Compound  Symmetry  Case  Theory  Remark  Result
interface of β-AlIn₀.₅Ga₀.₅O₃ with β-In₀.₂₅Ga₁.₇₅O₃ on β-Al₀.₂₅Ga₁.₇₅O₃(001)  -  -  an ML model of a dielectric-dependent hybrid + spin-orbit coupling  this method failed a lab check  conduction band discontinuity ΔE_c (positive if higher in β-In₀.₂₅Ga₁.₇₅O₃) -0.26 eV
a-La₀.₆₃Hf₀.₃₇Ox  -  -  ML-r²SCAN+rVV10  a learned potential made the glass  energy of formation ΔE_f -3.75 eV atom⁻¹
C₁₄H₁₄N₄S₂  P2₁/c  -  ML-r²SCAN+rVV10  -  effective mass of electrons 4.5 m_e
VSi2 on AlP(001)  -  -  ML-DFT-r2SCAN  -  energy per unit interface area 1.82 J/m2
Mg₃Zn₃Te₂O₁₂  Ia3̄d  antisite Zn on the Mg sublattice  ML-DD-RSH-CAM  further charges may be stable  (+/0) level relative to the valence band maximum 1.70 eV
LaHf₅N₆  C2/m  neutral N vacancy defect, N-rich growth conditions  ML-DFT-r2SCAN  -  ΔE_f 3.61 eV
Mg₁₀Al₉Ga  P2/m  -  ML-DFT-r2SCAN  -  predicted E_g 0.00 eV
crystalline Ti3TaC4 on amorphous ZrO2  -  -  ML-DFT-r2SCAN  a learned potential made the glass; this method failed a lab check  Φ_m,eff 4.28 eV
(1 0 0) HgBeS₂ surface  Pna2₁  -  ML-r²SCAN+rVV10  -  VBM depth below vacuum 6.27 eV
interface of strontium zirconate with silver niobate on KTa₀.₅Nb₀.₅O₃(001)  -  -  an ML model of a dielectric-dependent hybrid + spin-orbit coupling  this method failed a lab check  conduction band discontinuity ΔE_c (positive if higher in AgNbO₃) -2.42 eV
BaNaSb  I4/mmm  -  ML-DFT-HSE06  -  ion-clamped dielectric constant 8.3
Ag₁₅Ta₂V₃S₂₀  P4̄2m  -  ML-r²SCAN+rVV10  -  m_h* 0.90 m_e
AgMg(110)/lithium chloride (110)  -  -  ML-r²SCAN+rVV10  this method failed a lab check  ideal work of separation 0.43 J/m2
manganese(II) niobate  C2/m  -  ML-DFT-r2SCAN  -  B_0 133 GPa
thallium(0001)/zinc oxide (101̄0)  -  -  ML-r²SCAN+rVV10  this method failed a lab check  ideal work of separation 0.84 J/m2
amorphous Si42Ta40Al18 oxide  -  -  ML-DFT-HSE06  a learned potential made the glass  predicted gap with tail states 4.91 eV
TlErS₂  R3̄m  -  ML-r²SCAN and r²SCAN+rVV10  -  ion-clamped dielectric constant 6.69
sodium(110)/vanadium pentoxide (001)  -  -  ML-r²SCAN+rVV10  this method failed a lab check  ideal work of separation 2.35 J/m2
Sc₈TiAg₄Au₂  R3̄  -  ML-DFT-r2SCAN  -  ρ(300 K) 104 μΩ-cm
MgCN2  P63/mmc  Te on N's site  ML-r²SCAN with HSE06 band edges  further charges may be stable  (+/0) level relative to the valence band maximum 2.69 eV
MgSc₂Si₂O₈  P2₁/c  -  ML-DFT-HSE06  -  predicted E_g 6.49 eV
La2ScBO6  P21/c  B on Sc's site  ML-r²SCAN with HSE06 band edges  further charges may be stable  (+/0) level relative to the valence band maximum 0.94 eV
In₂AlP₃  I4̄m2  O-for-P substitution, at the chemical potential limit most favorable to the defect  ML-r²SCAN+rVV10 with HSE06 band edges  further charges may be stable  formation energy with the Fermi level at midgap 2.69 eV
(0 1 0) Y₃IrO₇ surface  Cmcm  from the bulk band edges  ML-DFT-r2SCAN  -  VBM depth below vacuum 4.53 eV